Estimates for ideal, clean interfaces

Task: estimate the estimated r²SCAN+rVV10 result for Al3Sc(111) on Si-ended Mo5Si3(110) (W5Si3 structure) (remark: this method has passed no lab check, and failed one on pairs that react).
Answer: work of separation W_sep 2.42 J/m2

Q: What does estimated r²SCAN+rVV10 give for CrB(111) (Cmcm) deposited on LiI(110) (Fm-3m) (remark: this method failed a lab check: work of separation)?
A: The work of separation W_sep is 0.51 J/m2.

Task: estimate the estimated r²SCAN+rVV10 result for CoSn2(100) (I4/mcm) deposited on MoTe2(0001) (P6_3/mmc) (remark: this method failed a lab check: work of separation).
Answer: work of separation W_sep 0.49 J/m2

Q: What does estimated r²SCAN+rVV10 give for Al(110) (Fm-3m) deposited on Cu3VSe4(110) (P-43m) (remark: this method failed a lab check: work of separation)?
A: The work of separation W_sep is 1 J/m2.

Task: estimate the estimated r²SCAN+rVV10 result for Sn(100) (I4_1/amd) deposited on CuI(110) (F-43m) (remark: this method failed a lab check: work of separation).
Answer: work of separation W_sep 0.47 J/m2

Task: estimate the estimated r²SCAN+rVV10 result for the WSi2(001)/Al(111) interface (remark: this method has passed no lab check, and failed one on pairs that react).
Answer: work of separation W_sep 2.51 J/m2

Task: estimate the estimated r²SCAN+rVV10 result for Pm-3m PdCu3(110) on Fd-3m YPt2(110).
Answer: work of separation W_sep 3.82 J/m2

Q: What does estimated r²SCAN+rVV10 give for Tc(0001) (P6_3/mmc) deposited on Ca(100) (Fm-3m)?
A: The work of separation W_sep is 2.27 J/m2.